## Li4Be(NH2)6 (C2221)
ML-r2SCAN meta-GGA results
vibrational free energy at 1000 K: 26 meV atom⁻¹

## hexagonal ScNbB<sub>4</sub> (P6/mmm, hexagonal)
ML-r2SCAN meta-GGA results
remark: probably metallic, and in good metals electrons carry most of the heat
minimal lattice thermal conductivity (k<sub>min</sub>): 2.94 W/mK

## tetragonal Ti<sub>7</sub>Mn<sub>6</sub>Nb<sub>2</sub>BiRu<sub>2</sub> (P4/mmm, tetragonal)
ML-r2SCAN meta-GGA results
C<sub>44</sub>: 65.5 GPa

## tetragonal ThCu<sub>2</sub>Ga<sub>2</sub> (P4/nmm, tetragonal)
ML-r2SCAN meta-GGA results
magnetic moment: 0.000 μB/atom

## monoclinic PdMoO<sub>4</sub> (P2/c, monoclinic)
ML-r2SCAN+U results
hole effective mass along the c axis: 1.68 m₀

## orthorhombic Mg<sub>2</sub>SeS (Pca2<sub>1</sub>, orthorhombic)
ML-r2SCAN+rVV10 results
vibrational free energy at 298 K: -3 meV atom⁻¹

## orthorhombic NbGaGe (Fdd2, orthorhombic)
ML-r2SCAN+rVV10 results
cohesive energy per atom: 4.98 eV atom⁻¹

## In<sub>x</sub>Ga<sub>1−x</sub>As (x = 0.5)/GaAs interface on a (001) InAs<sub>0.25</sub>P<sub>0.75</sub> substrate
ML-HSE06 + SOC results
predicted band gap E<sub>g</sub> of GaAs: 0.543 eV

## SmCuGa3 (I4mm)
ML-r2SCAN meta-GGA results
remark: probably metallic, and in good metals electrons carry most of the heat
minimal lattice thermal conductivity (k<sub>min</sub>): 0.767 W/mK

## tetragonal Ce<sub>3</sub>Y<sub>2</sub>ScS<sub>3</sub> (I4/mmm, tetragonal)
ML-r2SCAN+rVV10 results
absolute spin polarisation at the Fermi level: 0.6 %

## monoclinic SrIn<sub>2</sub>O<sub>4</sub> (P2<sub>1</sub>/m, monoclinic)
ML-HSE06 hybrid DFT results
predicted E<sub>g</sub> (direct): 3.92 eV

## rhombohedral ZrTaN<sub>3</sub> (R3c, rhombohedral)
ML-HSE06 hybrid DFT results
predicted band gap including spin-orbit coupling: 2.66 eV